formula  functional  remark  Young's modulus E [GPa]
a-Zr₂₆.₇Y₅.₂Al₂.₈O₆₅.₃  ML-r2SCAN+rVV10  a learned potential made the glass  137
amorphous Si67B20Zr13 oxide  ML-r2SCAN+rVV10  a learned potential made the glass  56
a-WSiB (atomic ratio W:Si:B = 40:18:42)  ML-DFT-r2SCAN  a learned potential made the glass; the modulus is about 15% above a fully relaxed glass's  252
amorphous Si43Zr29Ti18B10 oxynitride with 24% N  ML-r2SCAN+rVV10  a learned potential made the glass  111
amorphous Ti95Si5 oxynitride with 50% N  ML-r2SCAN+rVV10  a learned potential made the glass  161
amorphous Ge55Te33Se12  ML-r2SCAN+rVV10  a learned potential made the glass  34.0
amorphous Ge63Ba37 oxide  ML-r2SCAN+rVV10  a learned potential made the glass  50.4
amorphous Y38Zr26Si21B15 oxide  ML-r2SCAN+rVV10  a learned potential made the glass  103
amorphous Si84Mo16 oxynitride with 20% N  ML-r2SCAN+rVV10  a learned potential made the glass  92
a-Si₂₂Ba₈.₂B₇.₁O₆₂.₈  ML-r2SCAN+rVV10  a learned potential made the glass  48.3
a-Mg₁₄.₉Hf₁₂.₆Si₁₀.₇O₆₁.₇  ML-r2SCAN+rVV10  a learned potential made the glass  118
a-AlBH (atomic ratio Al:B:H = 9:78:13, 2.251 g/cm3)  ML-r2SCAN+rVV10  a learned potential made the glass  260
a-Ga₃₃.₅Si₅.₄O₆₁.₁  ML-r2SCAN+rVV10  a learned potential made the glass  105
a-In₁₃.₄P₁₂.₄Zr₇.₇O₆₆.₅  ML-r2SCAN+rVV10  a learned potential made the glass  83
a-In–Na–O–N (40.2 at.% In, 4 at.% Na, 43 at.% O and 12.8 at.% N)  ML-r2SCAN+rVV10  a learned potential made the glass  100
a-Al–Zr–Sr–O–N (29.1 at.% Al, 6.5 at.% Zr, 4.8 at.% Sr, 56 at.% O and 3.6 at.% N)  ML-r2SCAN+rVV10  a learned potential made the glass  128